Within ML-r2SCAN, IrLaAs [I41md] is found to have a C_abs/V of a small sphere in water (400–700 nm) of 15.4 μm²/μm³.